Estimates from a network trained on simulations (not first-principles results):

When the (11-22) surface of MgW2 [P63/mmc] is calculated with ML-r²SCAN, the work function is 4.1 eV. When the (114) surface of VIr2 [I41/amd] is calculated with ML-r²SCAN, the work function is 5.1 eV. We ran ML-r²SCAN on the (211) surface of YMgZn2 [Fm-3m] and found that its work function is 3.6 eV. We ran ML-r²SCAN on a (201̄) slab of CaRh₃ [Cm, monoclinic] and found that its work function is 3.0 eV.